Properties predicted by machine learning for real and hypothetical materials (not simulated directly).

compound  method  remark  valence band offset (film relative to the substrate) [eV]
GaAs(110) (F-43m) deposited on K2Pt(111) (Fm-3m)  ML-r2SCAN+rVV10 with HSE06 band edges  -  -0.73
MoS2(0001) (P63/mmc) deposited on BaTiF6(01-12) (R-3m), lattice match 2  ML-r2SCAN+rVV10 with HSE06 band edges  -  4.74
Ta2O5(100) (C2/c) deposited on GaN(111)A (F-43m)  ML-r2SCAN+rVV10 with HSE06 band edges  -  -0.87
P63mc BeO(10-10) on Pnma Sr2Sn(001)  ML-r2SCAN+rVV10 with HSE06 band edges  -  -5.72
RbCl(100) (Fm-3m) deposited on BeO2H2(001) (P212121)  ML-r2SCAN+rVV10 with HSE06 band edges  -  0.72
MgBr2(0001) (P-3m1) deposited on MgB4(001) (Pnma)  ML-r2SCAN+rVV10 with HSE06 band edges  -  -4.05
Li2S(111) (Fm-3m) deposited on GaAs(100) (F-43m)  ML-r2SCAN+rVV10 with HSE06 band edges  -  -2.12
CaZn2As2(10-11) (P-3m1) deposited on ZnO(10-10) (P63mc)  ML-r2SCAN+rVV10 with HSE06 band edges  -  2.59
LaTaO4(001) (P21/c) deposited on ErAuSn(110) (F-43m)  ML-r2SCAN+rVV10 with HSE06 band edges  4f levels left out  -4.29
Ba2CaWO6(101) (I4/m) deposited on Mg2Ge(111) (Fm-3m)  ML-r2SCAN+rVV10 with HSE06 band edges  -  -3.79
LaLuO3(100) (Pnma) deposited on Li3TaO4(001) (C2/c)  ML-r2SCAN+rVV10 with HSE06 band edges  -  0.70
PbTi3O7(100) (P21/m) deposited on NaBr(100) (Fm-3m)  ML-r2SCAN+rVV10 with HSE06 band edges  -  0.45